ML estimates for real and hypothetical materials (not first-principles results)

* titanium trisulfide (TiS$_3$) in No. 11, (100) facet, from the bulk band edges: ML-r2SCAN+rVV10 ionization potential (IP) 5.3 eV
* (0001) Be$_3$B$_7$N$_7$Te$_3$ surface in No. 147, from the bulk band edges: ML-r2SCAN ionization potential (IP) 4.9 eV